ML-HSE predicts that phosphorus incorporated on the selenium sublattice (P_Se) in ordered CdTe0.25Se0.75 (space group Pmm2, no. 25) (remark: further charges may be stable) has a (+/0) donor level above the valence band of 0.01 eV. ML-r²SCAN+rVV10 gives Sr2ZnZrS5 (space group Cmc21) a m_e* of 0.61 m0. ML-r²SCAN+rVV10 gives Li4Cd3Ag2Ge3Te6S6 (space group C2) a directionally averaged lattice thermal conductivity κ_l at room temperature for a monoisotopic composition (Peierls–Boltzmann equation, r2SCAN) of 1.11 W/m·K. ML-r²SCAN gives a (10-11)-oriented BaZnAsO surface (space group P-3m1, no. 164) a work function φ of 3.08 eV.